## GaP$_{0.5}$Sb$_{0.5}$–In$_{0.5}$Al$_{0.5}$As heterointerface grown on InP(001)
ML-HSE06+SOC results
remark: this method failed a lab check
conduction-band edge of the second layer above that of the first layer: -0.21 eV